Surrogate-model predictions

bixbyite In2O3, Be in place of one In atom next to a missing In atom by surrogate HSE06 -> neutral complex dissociation energy 1.2 eV
beta-Ga2O3 [C2/m], F at a site normally held by O immediately neighbouring the Cl interstitial by ML-HSE06 -> binding energy (positive if they attract) (Fermi level at mid-gap) -0.19 eV